Estimates for ideal, clean interfaces

I-42d CdSiAs2(101) on Pbca PdSe2(001) by estimated r²SCAN+rVV10 → separation work 0.4 J/m^2
Re(0001) (P6₃/mmc)/ThTe(110) (Pm3̄m) by estimated r²SCAN+rVV10 → separation work 2.8 J/m^2
Fm-3m Pd(100) on Cmc21 Bi2GeO5(110) by estimated r²SCAN+rVV10 (remark: this method failed a lab check: work of separation) → separation work 1.3 J/m^2
Ag(110) (Fm3̄m)/Nb₃Al₂C(110) (P4₁32) by estimated r²SCAN+rVV10 → separation work 2.8 J/m^2